crystal; method; remark; effective work function of the metal on the dielectric [eV]
Ta₃Tc on an a-ZrO₂ substrate; ML-r2SCAN; "a learned potential made the glass; this method failed a lab check"; 3.96
Tc3Si on amorphous Al2O3 with 7 O/nm² between them; ML-r2SCAN; "a learned potential made the glass; this method failed a lab check"; 5.35
GaHf on an a-ZrO₂ substrate, with 7 interfacial O atoms per nm²; ML-r2SCAN; "a learned potential made the glass; this method failed a lab check"; 3.75
largely disordered PbRu on an a-HfSiO₄ substrate; ML-r2SCAN; "a learned potential made the glass; this method failed a lab check"; 4.33
CuNi on an a-ZrO₂ substrate, with 7 interfacial O atoms per nm²; ML-r2SCAN; "a learned potential made the glass; this method failed a lab check"; 5.48
Cu₃Mg on an a-SiO₂ substrate; ML-r2SCAN; "a learned potential made the glass; this method failed a lab check"; 3.56
crystalline Re₃Ni on an a-HfO₂ substrate, with 7 interfacial O atoms per nm²; ML-r2SCAN; "a learned potential made the glass; this method failed a lab check"; 5.07
largely disordered BeZr on an a-ZrO₂ substrate, with 7 interfacial O atoms per nm²; ML-r2SCAN; "a learned potential made the glass; this method failed a lab check"; 3.58
Au₃Al on an a-SiO₂ substrate; ML-r2SCAN; "a learned potential made the glass; this method failed a lab check"; 4.40
largely disordered Ti on an a-ZrO₂ substrate, with 2 interfacial O atoms per nm²; ML-r2SCAN; "a learned potential made the glass; this method failed a lab check"; 3.54
HfLu on amorphous ZrO2; ML-r2SCAN; "a learned potential made the glass; this method failed a lab check"; 3.61
La3Pt on amorphous SiO2; ML-r2SCAN; "a learned potential made the glass; this method failed a lab check"; 3.08
crystalline TaZrN₂ on an a-Al₂O₃ substrate; ML-r2SCAN; "a learned potential made the glass; this method failed a lab check"; 4.53
crystalline W₃TaC₄ on an a-HfSiO₄ substrate; ML-r2SCAN; "a learned potential made the glass; this method failed a lab check"; 4.45
FeZr on an a-HfO₂ substrate; ML-r2SCAN; "a learned potential made the glass; this method failed a lab check"; 3.51
Hf₃Sb on an a-SiO₂ substrate; ML-r2SCAN; "a learned potential made the glass; this method failed a lab check"; 4.00
crystalline Cu₃Al on an a-HfO₂ substrate; ML-r2SCAN; "a learned potential made the glass; this method failed a lab check"; 3.99
W₃Os on an a-SiO₂ substrate; ML-r2SCAN; "a learned potential made the glass; this method failed a lab check"; 4.26
La₃Ru on an a-Al₂O₃ substrate; ML-r2SCAN; "a learned potential made the glass; this method failed a lab check"; 3.35
largely disordered Tl on an a-HfO₂ substrate; ML-r2SCAN; "a learned potential made the glass; this method failed a lab check"; 3.89
crystalline Hf₃Tl on an a-Al₂O₃ substrate; ML-r2SCAN; "a learned potential made the glass; this method failed a lab check"; 3.66
BiMo on an a-ZrO₂ substrate; ML-r2SCAN; "a learned potential made the glass; this method failed a lab check"; 4.30
Co₃Ag on an a-HfO₂ substrate; ML-r2SCAN; "a learned potential made the glass; this method failed a lab check"; 4.06
LaCo on amorphous SiO2; ML-r2SCAN; "a learned potential made the glass; this method failed a lab check"; 2.95
AgCr on an a-HfO₂ substrate; ML-r2SCAN; "a learned potential made the glass; this method failed a lab check"; 3.87
Mo3Tc on amorphous HfSiO4; ML-r2SCAN; "a learned potential made the glass; this method failed a lab check"; 4.15
AgMo on amorphous HfSiO4; ML-r2SCAN; "a learned potential made the glass; this method failed a lab check"; 4.05
BiOs on an a-HfSiO₄ substrate; ML-r2SCAN; "a learned potential made the glass; this method failed a lab check"; 4.29
crystalline CrMo on an a-ZrO₂ substrate, with 4.5 interfacial O atoms per nm²; ML-r2SCAN; "a learned potential made the glass; this method failed a lab check"; 4.10
crystalline Ta₃TiN₄ on an a-HfO₂ substrate; ML-r2SCAN; "a learned potential made the glass; this method failed a lab check"; 4.69
Lu3W on amorphous Al2O3; ML-r2SCAN; "a learned potential made the glass; this method failed a lab check"; 3.39
crystalline W₃MoC₄ on an a-HfO₂ substrate, with 4.5 interfacial O atoms per nm²; ML-r2SCAN; "a learned potential made the glass; this method failed a lab check"; 5.22